| compound | symmetry | theory | formation energy [eV/atom] |
|---|---|---|---|
| tetragonal barium strontium zirconium oxide BaSrZr<sub>2</sub>O<sub>6</sub> | I4mm | ML-DFT (r2SCAN) | -3.57 |